Provenance: each value below was estimated by a machine-learned model emulating the named method, and none was calculated or measured. Some random noise has been added.

The estimated HSE06 result for the binding energy (cost of moving the two defects far apart, all species neutral) of a substitutional Co atom next to vanadium occupying one Si site in silicon is about 2.54 eV.
If estimated HSE06 is used for a defect pair in germanium with a substitutional Mo atom next to Mn at a site normally held by Ge, the resulting neutral-pair binding energy (positive when the pair is more stable than its separate neutral parts) is 1.66 eV.
For a system consisting of the Na_Si substitutional defect as a nearest neighbour of the Y_Ge substitutional defect in SiGe, ordered as zinc blende (the real alloy is random) (remark: all defects neutral), the estimated HSE06 pairwise binding energy is 2.7 eV.
Here the incremental interstitial binding energy for the vacancy-centred Ga2V cluster in germanium after capturing one Co atom in an interstitial position (remark: all defects neutral) is given by estimated HSE06 as 3.1 eV.
Here the defect-pair binding energy (all species neutral, positive for attraction) for a substitutional Sr atom and substitutional O on neighbouring sites in Ge is given by estimated HSE06 as 3.2 eV.
